# Neural-network predictions for real and hypothetical materials

With ML-DFT-PBEsol, we obtain for a neutral Zn vacancy defect (VZn) in Ca3Zn2Re2Au (space group R-3m) (zinc-rich environment) a defect formation enthalpy ΔHf of 1.61 eV. Calculations on a neutral Ba vacancy defect (VBa) in Ba3CaRu2O9 (space group P-3m1) (barium-rich environment) with ML-DFT-r2SCAN yield a defect formation enthalpy ΔHf of 8.47 eV. Calculations on a neutral Ag vacancy defect (VAg) in AgO2 (space group Pnnm) (silver-rich environment) with ML-DFT-r2SCAN yield a defect formation enthalpy ΔHf of 1.77 eV. Calculations on a neutral As vacancy defect (VAs) in LaRh5As2 (space group Immm) (arsenic-rich environment) with ML-DFT-r2SCAN yield a defect formation enthalpy ΔHf of 3.71 eV. With ML-DFT-r2SCAN, we obtain for a neutral Mn vacancy defect (VMn) in Mn2ZrO4 (space group P4_122) (manganese-rich environment) a defect formation enthalpy ΔHf of 3.40 eV. With ML-DFT-r2SCAN, we obtain for a neutral S vacancy defect (VS) in Tb6SeS5 (space group P6/mmm) (sulfur-rich environment) a defect formation enthalpy ΔHf of 4.66 eV. With ML-DFT-r2SCAN, we obtain for a neutral Pd vacancy defect (VPd) in Pt2Pd (space group I4/mmm) (palladium-rich environment) a defect formation enthalpy ΔHf of 0.96 eV. With ML-DFT-r2SCAN, we obtain for a neutral Te vacancy defect (VTe) in MgCdTe2 (space group R32) (tellurium-rich environment) a defect formation enthalpy ΔHf of 2.53 eV. Calculations on a neutral P vacancy defect (VP) in BaMn2(PO4)2 (space group R-3) (phosphorus-rich environment) with ML-r²SCAN+U yield a defect formation enthalpy ΔHf of 10.59 eV. With ML-DFT-r2SCAN, we obtain for a neutral Ru vacancy defect (Va_Ru) in Nb7V7MoRu (space group P-4) (ruthenium-rich environment) a defect formation enthalpy ΔHf of 3.76 eV. Calculations on a neutral Te vacancy defect (VTe) in Y5Se4Te (space group Immm) (tellurium-rich environment) with ML-DFT-r2SCAN yield a defect formation enthalpy ΔHf of 3.14 eV. Calculations on a neutral N vacancy defect (VN) in AuTiHf2N2 (space group P6_3/mmc) (nitrogen-rich environment) with ML-DFT (LDA) yield a defect formation enthalpy ΔHf of 4.18 eV.